Surrogate-model predictions for real and hypothetical materials

| Compound | Space group | Functional | Result |
|---|---|---|---|
| tetragonal AgMg2InSe4 | #121 | ML-r2SCAN+rVV10 and r2SCAN | electron polaron mass 0.187 m_e |
| Ba3Ti3Zn5In8Mo | Cmmm | ML-r2SCAN meta-GGA | interband ε2 (0.75 eV) 39.1 |
| rhombohedral FrBrF2 | #166 | ML-r2SCAN shifted to the HSE06 gap | refractive index at 589 nm (across c) 1.50 |
| K2Ce2CaSe6 | C2/m | ML-r2SCAN+rVV10 | estimated least direct gap 1.26 eV |